amorphous hafnium titanium gallium oxide (Hf<sub>0.57</sub>Ti<sub>0.22</sub>Ga<sub>0.21</sub>O<sub>1.895</sub>) by ML-r2SCAN+rVV10 (remark: a learned potential made the glass) => mass density (ρ) 7.6 g/cm^3
Na<sub>2</sub>KSbS<sub>4</sub> [Cc] by ML-r2SCAN+rVV10 => estimated band gap 2.5 eV